Estimates from a network trained on simulations for possibly hypothetical materials (not first-principles results)

ML-PBE0 run on potassium rhenium oxide KReO4 [Pnma, orthorhombic] (remark: without LO-TO splitting) finished: highest optical phonon frequency at Γ = 1028 1/cm
ML-HSE run on C8H9FN6O [P-1, triclinic] finished: estimated band gap = 4.33 eV
ML-HSE run on LuVO4 [I41/a], Bi on O's site (remark: further charges may be stable) finished: (1+/0) thermodynamic transition level above the valence band edge = 2.89 eV
ML-r2SCAN+rVV10 run on B-Si-Y-O glass (cation ratio B:Si:Y = 59:21:20) (remark: a learned potential made the glass) finished: mass per unit volume = 2.89 g/cm^3
ML-r2SCAN+rVV10 run on NaPtAsS2 [P1, triclinic] finished: effective mass of holes = 1.30 m0
ML-r²SCAN run on Ta-Ni-Zn compound Ta2Ni4Zn3 [P-3m1, trigonal] finished: plasma energy = 3.31 eV
ML-r²SCAN run on amorphous SiO2/HfO2 gate stack with 75% Te–25% Zr oxide dipole layer (remark: a learned potential made the glass; this method failed a lab check; the HfO2 is largely crystalline) finished: threshold voltage shift ΔV_th = -0.718 V
ML-r2SCAN+rVV10 run on lanthanum silver oxide LaAgO2 [R-3m, rhombohedral] finished: effective mass of electrons = 0.79 m0
ML-r²SCAN run on Zn2MoRh [Cmcm] finished: compression modulus = 180 GPa
ML-r2SCAN+rVV10 with HSE06 band edges run on Ta(110)–Ta2O5(111) interface finished: Φ_Bn = 0.65 eV
ML-HSE run on GaYTeO6 [P-31c, trigonal] finished: formation energy from the elements = -2.08 eV/atom
ML-r2SCAN+rVV10 run on ZnIn2SiAs4 [I-42m, tetragonal], (001) surface, from the bulk band edges finished: ionisation energy = 4.69 eV
ML-r2SCAN+rVV10 with HSE06 band edges run on I4/mmm Ba2ZrO4(001) grown on R-3m Bi2Se3(0001), fit 2 finished: valence band step from Bi2Se3 to Ba2ZrO4 = 0.24 eV
ML-r2SCAN+rVV10 run on P4/nmm LaCuOS(001)/I-4 Cu2ZnSnSe4(001) junction (remark: this method failed a lab check) finished: work per unit area to separate the interface into two free surfaces = 1.41 J m-2
ML-r2SCAN+rVV10 run on Zr38.4La3.3O11.1N47.2 glass (remark: a learned potential made the glass) finished: formation energy = -2.10 eV/atom
ML-r2SCAN+rVV10 with HSE06 band edges run on Nb2CS2/MoSSe monolayer (Se side down) contact (remark: this method failed a lab check) finished: Φ_Bn = 1.73 eV